ML-r2SCAN gives CaIr2O6 in P-31m an interband ε2 (0.5 eV) of 18.5.
ML-r2SCAN predicts that Ca₄AlTa₃N₈ in R-3m has an interband ε2 (0.5 eV) of 5.0.
ML-r2SCAN predicts that Y₂Ga₂Sn in P4/mbm has an interband ε2 (0.5 eV) of 53.
ML-r2SCAN gives Y2RuZn3 in R-3m an interband ε2 (0.5 eV) of 55.
ML-r²SCAN+rVV10 gives PdPt₂Bi₂Sb₂ in C2/m an interband ε2 (0.5 eV) of 76.
ML-r2SCAN gives BaNi2Pd3 in P6/mmm an interband ε2 (0.5 eV) of 46.
ML-r2SCAN gives YNi₃Ga₉ in R32 an interband ε2 (0.5 eV) of 26.8.
ML-r2SCAN predicts that AlCr₂Ge₃Pd₁₄Au₁₀ in R3m has an interband ε2 (0.5 eV) of 88.
ML-r2SCAN gives Mg₃V₄ in Immm an interband ε2 (0.5 eV) of 42.1.
ML-r²SCAN+rVV10 gives CaBi₂As₂ in R-3m an interband ε2 (0.5 eV) of 27.3.
ML-r2SCAN gives Dy₃CNS in P-3m1 an interband ε2 (0.5 eV) of 8.0.
ML-r2SCAN predicts that LaAl₅ in P6/mmm has an interband ε2 (0.5 eV) of 94.